Predictions of a model fitted to DFT for possibly hypothetical materials (not simulated directly)

ML-DD-RSH-CAM gives Ca on La's site in LaY7O12 (C2/c) (remark: further charges may be stable) a (0/-) thermodynamic transition level above the valence band edge of 1.86 eV.
ML-r²SCAN gives rhombohedral Al$_2$Co$_2$Mo$_2$Zr$_3$ (R-3m) a predicted bandgap energy of 0.00 eV.